Crystal  Method  Remark  E [GPa]
glassy GeO2-BaO-Ta2O5 (molar ratio 67:23.1:9.9)  ML-r2SCAN+rVV10  a learned potential made the glass  59
glassy CaO-BaO (44 mol% BaO, balance CaO)  ML-r2SCAN+rVV10  a learned potential made the glass  48
glassy ZnO-GeO2 (molar ratio 63:37)  ML-r2SCAN+rVV10  a learned potential made the glass  81
glassy La2O3-HfO2-PbO (molar ratio 37.9:57.9:4.1)  ML-r2SCAN+rVV10  a learned potential made the glass  97
glassy La2O3-Al2O3-SrO (molar ratio 68.2:18.7:13.1)  ML-r2SCAN+rVV10  a learned potential made the glass  80
glassy Al2O3-Ga2O3 (33 mol% Ga2O3, balance Al2O3)  ML-r2SCAN+rVV10  a learned potential made the glass  145
glassy Se55Si36Sn6Sb3  ML-r2SCAN+rVV10  a learned potential made the glass  22
glassy Te59Na17Sb15Sn9  ML-r2SCAN+rVV10  a learned potential made the glass  22
glassy Ge43Se35As22  ML-r2SCAN+rVV10  a learned potential made the glass  35
glassy Al2O3-Ga2O3-MgO-SnO2 (molar ratio 46.3:19:28.1:6.6)  ML-r2SCAN+rVV10  a learned potential made the glass  138
glassy Hf0.71Sc0.29O1.21N0.43  ML-r2SCAN+rVV10  a learned potential made the glass  155
glassy Bi46Se28Sb26  ML-r2SCAN+rVV10  a learned potential made the glass  28
amorphous Si86La9B5 oxynitride with 79% N  ML-r2SCAN+rVV10  a learned potential made the glass  189
amorphous Mo82W18  ML-r²SCAN  a learned potential made the glass; the modulus is about 15% above a fully relaxed glass's  180
glassy SiO2-TiO2-HfO2 (38 mol% TiO2 and 21 mol% HfO2, balance SiO2)  ML-r2SCAN+rVV10  a learned potential made the glass  89
amorphous Te36As8Si56  ML-r2SCAN+rVV10  a learned potential made the glass  37
glassy Nb2O5-In2O3-Al2O3 (molar ratio 55:38:7)  ML-r2SCAN+rVV10  a learned potential made the glass  87
amorphous Hf47Ti32Al21 oxide  ML-r2SCAN+rVV10  a learned potential made the glass  143
amorphous Zn45In32Sn23 oxide  ML-r2SCAN+rVV10  a learned potential made the glass  108
glassy S46Sb36Se18  ML-r2SCAN+rVV10  a learned potential made the glass  20
amorphous In6Te69S25  ML-r2SCAN+rVV10  a learned potential made the glass  20
glassy S49Te33As12P6  ML-r2SCAN+rVV10  a learned potential made the glass  16
amorphous Zn42Sb37La21 oxide  ML-r2SCAN+rVV10  a learned potential made the glass  86
glassy Se71Sb18Ga11  ML-r2SCAN+rVV10  a learned potential made the glass  20